Estimated by a model fitted to DFT

formula & space group & case & theory & remark & result \\
\hline
3C-SiC & F-43m & Ge on C's site next to S on Si's site & surrogate HSE & - & E$_{b}$ for Fermi level at the valence band maximum (> 0 is attractive) 0.44 eV \\
α-alumina & R$\bar{3}$c & Li replacing Al paired with Ni in an interstitial position & ML-predicted HSE & shallow levels aren't counted & acceptor level (0/-) above E$_{v}$ 3.95 eV \\
hafnium oxide & Pca2$_{1}$ & Nb replacing Hf paired with Zr replacing Hf & ML-estimated HSE & shallow levels aren't counted & transition level (4-/5-) above E$_{v}$ 5.96 eV \\
cubic boron nitride & - & Ge replacing B paired with a vacancy on the N sublattice & surrogate HSE & - & E$_{b}$ for Ge$_{\mathrm{B}}$[0] + V$_{\mathrm{N}}$[-] ⇌ (Ge$_{\mathrm{B}}$–V$_{\mathrm{N}}$)[-] (> 0 is attractive) 6.19 eV \\